Rough figures, taken from calculations and perturbed at random.

The approximate hybrid DFT (HSE06) functional places the trap depth E$_c$ − E$_t$ (+/3+) for Cl on Te's site next to a vacancy of Te in zinc-blende CdTe (F-43m) (remark: the host may rearrange around Cl_Te–v_Te(+1)) at about 1.0 eV.
For an Al atom occupying a Hf lattice site next to a Ti atom occupying a Hf lattice site in polar orthorhombic HfO$_2$ (No. 29) (remark: Al_Hf–Ti_Hf(-8) may not be converged; some electrons of Al_Hf–Ti_Hf(-8) may be the host's own), the approximate hybrid DFT (HSE06) trap depth E$_c$ − E$_t$ (8−/3−) is -0.25 eV.
With exchange and correlation described by approximate hybrid DFT (HSE06), the trap depth E$_c$ − E$_t$ (3−/−) for La on Al's site next to Si on Al's site in α-Al2O3 (R-3c) (remark: some electrons of La_Al–Si_Al(-3) may be the host's own) is about 0.80 eV.
Within the approximate hybrid DFT (HSE06) approximation, the trap depth E$_c$ − E$_t$ (4−/2−) for a P atom occupying a Si lattice site next to a P atom occupying a Si lattice site in hafnon (HfSiO$_4$) (remark: some electrons of P_Si–P_Si(-4) may be the host's own; P_Si–P_Si(-4) may not be converged) takes the value 0.4 eV.
Property: trap depth E$_c$ − E$_t$ (0/+); system: a Hf atom occupying a Zr lattice site next to a F interstitial defect in monoclinic ZrO$_2$ (No. 14) (remark: Hf_Zr–F_i(+1) can rearrange into a lower defect; Hf_Zr–F_i can rearrange into a lower defect); approximate hybrid DFT (HSE06) value: about 4.68 eV.
Going by approximate hybrid DFT (HSE06), the trap depth E$_c$ − E$_t$ (2−/−) for a C atom occupying an O lattice site next to a Li atom occupying a Ga lattice site in beta-Ga$_2$O$_3$ (remark: C_O–Li_Ga(-1) has rearranged away from the named sites; C_O–Li_Ga(-2) has rearranged away from the named sites) should be 0.73 eV.
What does approximate hybrid DFT (HSE06) give for the trap depth E$_c$ − E$_t$ (4−/3−) of F on O's site next to F on O's site in wurtzite BeO (P63mc) (remark: F_O–F_O(-3) may not be converged; F_O–F_O(-4) may not be converged; the host may rearrange around F_O–F_O(-4))? about 0.8 eV.
What does approximate hybrid DFT (HSE06) give for the trap depth E$_c$ − E$_t$ (0/+) of a Ca atom occupying a Ga lattice site next to a Fe atom occupying a Ga lattice site in beta-Ga$_2$O$_3$? about 3.86 eV.
